Surrogate-model predictions for possibly hypothetical materials (not first-principles results)

ML-r2SCAN with HSE06 band edges run on interface between LaZn4 and AlGaSb2(110) (remark: this method failed a lab check) finished: φBn = 0.37 eV
ML-HSE06 with spin-orbit coupling where it matters, averaged at 300 K, over all directions run on CaGa2SnN4 (space group I-42m) finished: average hole effective mass (HSE06) = 1.42 m_0
ML-r²SCAN run on Lu6Zn9CrSi2Ir16 (space group #38) finished: ρ(300 K) = 43.4 micro-ohm cm
ML-HSE06 on a learned potential's paths run on Tl2PtI4 (space group P4/mmm), I migration by the interstitial mechanism, charge: -1, path: the easiest finished: migration barrier Em = 0.59 eV
ML-r2SCAN with HSE06 band edges run on interface between LaS and diamond(110) (remark: this method failed a lab check) finished: φBn = 3.93 eV
ML-r²SCAN run on amorphous Si39Sc33Y14Al14 oxide (remark: a learned potential made the glass) finished: predicted Eg (with band tails) = 4.38 eV
ML-r²SCAN run on Ca2LaIr9 (space group R-3m) finished: compression modulus = 207 GPa
ML-r²SCAN run on amorphous Al71As23Ta6 oxide (remark: a learned potential made the glass) finished: ΔE_form = -2.84 eV per atom